Surrogate-model predictions

Q: What does estimated HSE06 give for Fe on the Al sublattice and substitutional Fe on the Al site side by side in wurtzite AlN (remark: shallow levels aren't counted)?
A: The thermodynamic charge transition level (-1/-2) from the valence band is 3.99 eV.

Q: What does ML-DFT-HSE06 give for the complex formed by an interstitial vanadium atom and an interstitial Mn atom in monoclinic HfO2 (space group P2_1/c, no. 14) (remark: shallow levels aren't counted)?
A: The transition level above valence band (+3/+2) is 2.7 eV.

Q: What does surrogate HSE06 give for a nearest-neighbor pair of Te replacing a C atom and As in place of one Si atom in 4H-SiC (remark: shallow levels aren't counted)?
A: The thermodynamic +1/0 level above the valence band is 3.03 eV.

Task: estimate the ML-predicted HSE06 result for the Cr interstitial and F occupying one N site side by side in wurtzite GaN (space group P63mc) (remark: shallow levels aren't counted).
Answer: +3/+2 charge-state transition energy above the VBM 1.26 eV